Properties predicted by machine learning for real and hypothetical materials.

ML-DFT (r2SCAN) gives non-crystalline Zr80Nb13Si7 (remark: a learned potential made the glass) a volumetric mass density of 6.6 g/cm3.
ML-r2SCAN+rVV10 gives amorphous Al10Se69Te21 (remark: a learned potential made the glass) a volumetric mass density of 4.5 g/cm3.
ML-r2SCAN+rVV10 gives glassy Nb60As28Sb7Ge5 (remark: a learned potential made the glass) a volumetric mass density of 7.6 g/cm3.
ML-r2SCAN+rVV10 predicts that amorphous Te73Fe27 oxide (remark: a learned potential made the glass) has a volumetric mass density of 5.4 g/cm3.
ML-r2SCAN+rVV10 gives glassy Al0.8La0.14Si0.06O0.61N0.61 (remark: a learned potential made the glass) a volumetric mass density of 3.8 g/cm3.
ML-r2SCAN+rVV10 predicts that glassy HfO2-GeO2-B2O3 (17.4 mol% GeO2 and 8.7 mol% B2O3, balance HfO2) (remark: a learned potential made the glass) has a volumetric mass density of 7.7 g/cm3.
ML-DFT (r2SCAN) predicts that non-crystalline Fe90B7Ta3 (remark: a learned potential made the glass) has a volumetric mass density of 8.0 g/cm3.
ML-r2SCAN+rVV10 gives amorphous Ta0.79W0.12Hf0.09O1.502N0.675 (remark: a learned potential made the glass) a volumetric mass density of 8.5 g/cm3.